Output of a DFT surrogate for real and hypothetical materials (not simulated directly):

BaMgSn2Se6 (C2/m); ML-r2SCAN+rVV10; elastic shear modulus: 17 GPa
RhAuN3O (P-1); ML-DFT-r2SCAN; elastic shear modulus: 13 GPa
La2MnAlS6 (P21/c); ML-DFT-r2SCAN; elastic shear modulus: 36 GPa
Pt4PdAg5 (P4/mmm); ML-DFT-r2SCAN; elastic shear modulus: 49 GPa
ThAg2Cd (Fmmm); ML-DFT-r2SCAN; elastic shear modulus: 26 GPa
GdCu3O3 (P2/c); ML-r2SCAN+rVV10; elastic shear modulus: 26 GPa
MgGeTa2W2O12 (Cmmm); ML-r2SCAN+rVV10; elastic shear modulus: 108 GPa
RbDyZnTe3 (Cmcm); ML-DFT-r2SCAN; elastic shear modulus: 12 GPa